At the ML-DFT-r2SCAN level, (HfO2)0.53(ZrO2)0.29(SiO2)0.18 glass (remark: a learned potential made the glass) shows a zero-frequency dielectric constant of 16.8. At the ML-DFT-r2SCAN level, amorphous Hf84Te9Ge7 oxide (remark: a learned potential made the glass) shows a zero-frequency dielectric constant of 17.9. At the ML-DFT-r2SCAN level, amorphous P83N17 oxide (remark: a learned potential made the glass) shows a zero-frequency dielectric constant of 5.84. At the ML-DFT-r2SCAN level, Ga27Si32Se41 glass (at.%) (remark: a learned potential made the glass) shows a zero-frequency dielectric constant of 12.4. At the ML-DFT-r2SCAN level, amorphous Si78Sb13Al9 oxide (remark: a learned potential made the glass) shows a zero-frequency dielectric constant of 4.74. At the ML-DFT-r2SCAN level, amorphous As25In15Se60 (remark: a learned potential made the glass) shows a zero-frequency dielectric constant of 15.4. At the ML-DFT-r2SCAN level, (Ta2O5)0.602(Al2O3)0.168(MgO)0.23 glass (remark: a learned potential made the glass) shows a zero-frequency dielectric constant of 15.2. At the ML-DFT-r2SCAN level, (Al2O3)0.52(Y2O3)0.29(Ta2O5)0.19 glass (remark: a learned potential made the glass) shows a zero-frequency dielectric constant of 13.9. At the ML-DFT-r2SCAN level, B36N32H21Si11 glass (ρ = 2.492 g/cm³) (remark: a learned potential made the glass) shows a zero-frequency dielectric constant of 8.7. At the ML-DFT-r2SCAN level, (Al2O3)0.89(La2O3)0.11 glass (remark: a learned potential made the glass) shows a zero-frequency dielectric constant of 10.5. At the ML-DFT-r2SCAN level, (SiO2)0.919(La2O3)0.081 glass (remark: a learned potential made the glass) shows a zero-frequency dielectric constant of 6.10. According to ML-DFT-r2SCAN, In23Se57S20 glass (at.%) (remark: a learned potential made the glass) has a zero-frequency dielectric constant of 14.9. According to ML-DFT-r2SCAN, amorphous P46Bi32Ag18Ta4 oxide (remark: a learned potential made the glass) has a zero-frequency dielectric constant of 14.7. At the ML-DFT-r2SCAN level, (Ta2O5)0.282(ZnO)0.538(TiO2)0.179 glass (remark: a learned potential made the glass) shows a zero-frequency dielectric constant of 18.7. At the ML-DFT-r2SCAN level, (SnO2)0.549(Ga2O3)0.22(BaO)0.232 glass (remark: a learned potential made the glass) shows a zero-frequency dielectric constant of 13.1. According to ML-DFT-r2SCAN, amorphous Ge34S30Te36 (remark: a learned potential made the glass) has a zero-frequency dielectric constant of 15.4.